# Properties predicted by machine learning for real and hypothetical materials

We ran ML-HSEsol on Mg₃₀AgBSe₃₂ (P4̄3m) and found that its estimated E_g is 2.71 eV.

When TcNb₂Zr (Fm3̄m) is calculated with ML-r2SCAN meta-GGA, the Drude plasma frequency is 6.73 eV.

We ran ML-r2SCAN meta-GGA on neutral V_{Ga} in Ga₃Nb₃C (Cmcm) (Ga-rich regime) and found that its defect formation energy is 1.47 eV.

We ran ML-r2SCAN meta-GGA on Li2Sn6O13 (C2/m) and found that its static dielectric constant ε_0 is 9.8.

We ran ML-r2SCAN meta-GGA on BiRbTe₂ (Fd3̄m) and found that its bulk elastic modulus is 28.7 GPa.

When Mg_{Ga} in Ga₂BaSi₂O₈ (C2/c) (in the growth environment that most promotes this defect) is calculated with ML-r²SCAN with HSE06 band edges (remark: further charges may be stable), the formation energy with the Fermi level at midgap is 0.69 eV.

We ran ML-r²SCAN with HSE06 band edges on MgRh on AlAs(001) (remark: this method failed a lab check) and found that its n-SBH is 0.91 eV.

When Ce(111) bonded to TaN-terminated Ta₂N(112̄1) (ε-Fe2N type) is calculated with ML-r²SCAN+rVV10 (remark: this method failed a lab check), the W_sep is 3.23 J m-2.